Estimates, from a fitted model

Columns: ML-estimated volume per atom [Å³/atom]; ML-estimated incompressibility [gigapascals]; ML-estimated formation enthalpy [eV/at.]; ML-estimated θ_D [K]
K0.95Rb0.05W3Cl9 | 24.4, 21.2, -1.17, 155
Cs1.96Rb0.04HfBr6O18 | 17.44, 19.5, -0.61, 205
Pt₃F₂Yb | 15.35, 155, -1.75, 222
K₃Ge₂Cl₇ | 29.3, 13.8, -1.56, 194
H₄GaPNFO₄ | 9.44, 38.1, -1.66, 427
Co₂H₁₃C₆Br₂NO₁₁ | 11.11, 18.6, -0.83, 296
SrLiAl₂N₃ | 11.98, 124, -1.29, 629
Rb2HfSi2O7 | 14.73, 80, -3.16, 426